# A fitted model's guesses for materials that may not exist (not calculations)

ML-RPBE gives the Sr3ScIrO6 (01-12) surface [R3] a ΔE_H (RPBE) of -0.55 eV.
ML-RPBE gives the (311) surface of NbGa2 [Cmmm] a ΔE_H (RPBE) of -0.29 eV.
an ML model of the study of adsorption in HSE06 (starting from r2SCAN's structures) predicts that the L10 CoPd (101) surface has an energy of hydrogen adsorption with the Heyd–Scuseria–Ernzerhof (HSE06) functional of -0.51 eV.
ML-r2SCAN meta-GGA gives the (210) surface of Fe2Bi [Pnma] a ΔE_H* (r2SCAN) of -0.47 eV.